Approximate values: calculated results with some random noise added.

Note that the approximate r2SCAN+rVV10 with HSE06 band edges band offset VBM(PbSe) − VBM(Fe2O3) for cubic PbSe(111) on a rhombohedral Fe2O3(0001) substrate is about 2.96 eV.
For a system consisting of the N_O-Cu_i associate in α-quartz SiO2 (P3221), the approximate PBE0 transition level ε(2+/1+) measured from the VBM is about 1.48 eV.
With the approximate r2SCAN functional, the energy barrier for three-dimensional migration for Ni-vacancy-assisted migration of Ni-site Ru in cubic Ni (Fm-3m, fcc) works out to about 1.48 eV.
Result for P63/mmc Zr(0001) on Fm-3m Rh(111), approximate r2SCAN+rVV10 level, interfacial work of separation: 6.0 J m-2.
With approximate HSE06+SOC, the band offset VBM(GaSb) − VBM(In0.625Al0.375P0.375Sb0.625) for GaSb/In0.625Al0.375P0.375Sb0.625, coherently strained to (001)-oriented GaSb is 0.34 eV.
Density functional theory with approximate HSE06 puts the energy at the Al site in bulk AlN relative to the main interface site for a substitutional Sn impurity (Al or Ga site) at the AlN/GaN(0001) interface (2.85×10¹⁴ per cm²) at 0.3 eV.
Approximate r2SCAN predicts the grain boundary segregation energy for the lowest-energy site for a solid solution of thallium in palladium at a temperature of 400 K to be -0.47 eV.
The table lists the approximate r2SCAN grain boundary segregation energy for the lowest-energy site for a solid solution of tin in nickel at a temperature of 400 K as -1.04 eV.
For the lowest energy found at a separation of 5.67 Å relative to the nearest-neighbor pair (charge state 0) for the Be_Ga-Sn_Ga associate in zinc-blende GaAs (F-43m), the approximate r2SCAN value is about 0.01 eV.
The table lists the approximate r2SCAN+rVV10 interfacial work of separation for the trigonal La2O3(01-11)/monoclinic TaON(100) interface as 1.76 J m-2.
The approximate r2SCAN (VASP, relaxed, force limit: 0.1, k points: 4) prediction for the segregation energy E_seg from the bulk of the P-doped a-Ti0.50(Si,Ge)0.50/Si0.5Ge0.5 contact stack (sample 10, dopant substituted for Ge at site 11 of the amorphous film, local environment of 6 Ti and 2 Si) is -1.3 eV.
Q: What is the approximate PBE0 transition level ε(2+/1+) measured from the VBM for the La_Al-Si_Al associate in sapphire (Al2O3)? A: 1.26 eV.
[approximate HSE06] The transition level ε(1-/2-) measured down from the CBM for the Va_Si-F_i associate in zinc-blende SiGe (an ordered alloy) (remark: v_Si–F_i(-1) can rearrange into a lower defect; v_Si–F_i(-2) can rearrange into a lower defect) is about 0.4 eV.
Approximate r2SCAN predicts the energy at the Ge site in bulk Si0.75Ge0.25 relative to the main interface site for the Si0.75Ge0.25/Si(001) heterostructure with an interfacial Ge or Si atom replaced by Sb (1.69×10¹⁴ per cm²) (remark: the alloy is an ordered stand-in) to be about 0.02 eV.
Density functional theory with approximate r2SCAN (VASP, on a learned potential's structure, coarse mesh) puts the grain boundary segregation energy per defect for a (10-13) grain boundary in Ru with a vacancy at the expanded site at about -0.29 eV.
For trigonal Ag2BaS2(10-11) on a cubic SrZrO3(100) substrate, approximate r2SCAN+rVV10 with HSE06 band edges gives the band offset VBM(Ag2BaS2) − VBM(SrZrO3) as 2.13 eV.
Property: unrelaxed work of separation; system: crystalline AgIr/a-ZrO2, with 4.5 interfacial O atoms per nm² (remark: a learned potential made the glass); approximate r2SCAN value: 2.53 J m-2.
For KTaO3/BaZr0.5Ti0.5O3, coherently strained to (001)-oriented KTaO3, the band offset VBM(KTaO3) − VBM(BaZr0.5Ti0.5O3) expected from approximate dielectric-dependent hybrid+SOC is -0.1 eV.
